{"formula": "CaMgIn₄Sn₂O₁₂", "sg": "R3", "xc": "ML-r²SCAN", "electronic permittivity by r2SCAN": 4.0}
{"formula": "Zn₃O₂Cl₂", "sg": "P2₁/c", "xc": "ML-HSE06", "electronic permittivity": 3.3}
{"formula": "Ag₃PbF₇", "sg": "Cm", "xc": "ML-r²SCAN", "electronic permittivity": 3.8}
{"formula": "Ca₁₁TiC₂₄", "sg": "C2/m", "xc": "ML-r²SCAN", "electronic permittivity by r2SCAN": 6.1}